Machine-learning estimates, not calculations

| Crystal | Functional | Work of interfacial separation [J m⁻²] |
|---|---|---|
| cubic perovskite rubidium germanium iodide (100) grown on B3 beryllium telluride (100) | ML-r2SCAN+rVV10 | 0.69 |
| CuAu-I-type platinum manganese (001) grown on rutile-type iridium oxide (110) | ML-r2SCAN+rVV10 | 3.87 |